compound, space group, theory, electron effective mass [m_e]
triclinic C22H24Fe4TlO8, P-1, ML-r2SCAN+rVV10, 20.2
tetragonal K9Li3Zn4Cl20, I4/mcm, ML-r2SCAN+rVV10, 0.53
GaCu4H6IN2, C2/m, ML-r2SCAN+rVV10, 0.44
monoclinic Cs2C3I8·H2O, Cm, ML-r2SCAN+rVV10, 1.01
triclinic Ba11Nb6S28, P1, ML-r2SCAN+rVV10, 2.11
SrMnOsP6, P312, ML-r2SCAN meta-GGA, 2.15
triclinic C14H15N3O4S, P-1, ML-r2SCAN+rVV10, 8.3
Ag3ScTi2S6, P-1, ML-r2SCAN meta-GGA, 1.38
Ba2SnP2, P21/c, ML-r2SCAN+rVV10, 0.64
trigonal NaAl(SO4)2, P3m1, ML-r2SCAN meta-GGA, 0.56
monoclinic LaGaGeO5, C2/c, ML-r2SCAN meta-GGA, 0.40
orthorhombic Fr2NaTlF6, Amm2, ML-r2SCAN meta-GGA, 0.75